Estimates for ideal, clean interfaces

PtAl(100)/SrO(100) junction | ML-r2SCAN+rVV10 (remark: this method failed a lab check: work of separation) | interface separation energy 1.04 J m⁻²
P63/mmc Cd(0001) on Fm-3m TaN(100) | ML-r2SCAN+rVV10 | interface separation energy 1.04 J m⁻²
Pm-3n W(110) on F-43m ZnSe(110) | ML-r2SCAN+rVV10 (remark: this method failed a lab check: work of separation) | interface separation energy 2.17 J m⁻²
AlP(110)/Co₃O₄(110) junction | ML-r2SCAN+rVV10 | interface separation energy 2.72 J m⁻²
As(0001)/LaPt₂(111) junction | ML-r2SCAN+rVV10 | interface separation energy 1.68 J m⁻²
Cu(100)/Ag₃Sn(100) junction | ML-r2SCAN+rVV10 | interface separation energy 2.53 J m⁻²
CsO(011)/BaAgP(11-20) junction | ML-r2SCAN+rVV10 | interface separation energy 0.34 J m⁻²
ZrIr₃(111)/ScAl₃C₃(0001) junction | ML-r2SCAN+rVV10 (remark: this method failed a lab check: work of separation) | interface separation energy 2.11 J m⁻²
Pb(001)–zinc blende-type SiC(110) interface | ML-r2SCAN+rVV10 (remark: this method failed its lab check) | work of interfacial separation per unit area 1.38 J m⁻²
TiSi₂(001) [Cmcm]/Tm(10-10) junction | ML-r2SCAN+rVV10 | interface separation energy 2.92 J m⁻²
InTe(100)/FeNi(100) junction | ML-r2SCAN+rVV10 | interface separation energy 2.09 J m⁻²
BP(110)/GaP(110) junction | ML-r2SCAN+rVV10 | interface separation energy 1.68 J m⁻²
CoF₂(110)/KCl(110) junction | ML-r2SCAN+rVV10 | interface separation energy 0.48 J m⁻²
P42/mnm Ti2N(110) on P63/mmc Sr(0001) | ML-r2SCAN+rVV10 | interface separation energy 1.56 J m⁻²
LaRh(111)/Pt(111) junction | ML-r2SCAN+rVV10 | interface separation energy 3.65 J m⁻²
TiO₂(110) [P4₂/mnm]/MgSe₂(110) junction | ML-r2SCAN+rVV10 | interface separation energy 1.2 J m⁻²
Zr₅Al₃C(0001)/Ta₄N₅(100) junction | ML-r2SCAN+rVV10 | interface separation energy 3.38 J m⁻²
SrHg(110)/Hf₅Ge₃(10-10) junction | ML-r2SCAN+rVV10 | interface separation energy 2.17 J m⁻²
Im-3m Cr(110) on Pm-3m NdCd(100) | ML-r2SCAN+rVV10 | interface separation energy 2.74 J m⁻²
fcc Co(100)/Sr(10-11) junction | ML-r2SCAN+rVV10 | interface separation energy 2.09 J m⁻²
Os(0001)–Al-terminated Ta₂AlC(0001) interface | ML-r2SCAN+rVV10 (remark: this method has passed no lab check, and failed one on pairs that react) | work of interfacial separation per unit area 4.55 J m⁻²
HfMo₂(100)/LiCl(100) junction | ML-r2SCAN+rVV10 (remark: this method failed a lab check: work of separation) | interface separation energy 0.76 J m⁻²
Ni(100)/Ta₅Ge₃(110) junction | ML-r2SCAN+rVV10 | interface separation energy 5.05 J m⁻²
TiGe₂(010)/OsP₂(010) junction | ML-r2SCAN+rVV10 (remark: this method failed a lab check: work of separation) | interface separation energy 2.43 J m⁻²
Zr₃AlN(010)/Au(110) junction | ML-r2SCAN+rVV10 | interface separation energy 4.1 J m⁻²
CuZn(110)–Ta₂O₅(110) interface | ML-r2SCAN+rVV10 (remark: this method failed a lab check: a work of adhesion's change between two substrates) | work of interfacial separation per unit area 0.93 J m⁻²
Re(0001) on Sc-ended ScB2(11−21) (aluminium diboride structure) | ML-r2SCAN+rVV10 (remark: this method has passed no lab check, and failed one on pairs that react) | work of interfacial separation per unit area 2.97 J m⁻²
Ti(0001)–PtCoO₂(01−12) interface | ML-r2SCAN+rVV10 (remark: this method has passed no lab check, and failed one on pairs that react) | work of interfacial separation per unit area 5.17 J m⁻²
TiH₂(101)/SiC(111)A [F-43m] junction | ML-r2SCAN+rVV10 (remark: this method failed a lab check: work of separation) | interface separation energy 3.07 J m⁻²
Fm-3m Pt(111) on Fm-3m NbC(100) | ML-r2SCAN+rVV10 | interface separation energy 3.22 J m⁻²
YGa₂(11-20)/Cu₂GeTe₃(010) junction | ML-r2SCAN+rVV10 | interface separation energy 1.36 J m⁻²
CuPd(110)–N-terminated Ta₂N(11−21) interface | ML-r2SCAN+rVV10 (remark: this method has passed no lab check, and failed one on pairs that react) | work of interfacial separation per unit area 2.63 J m⁻²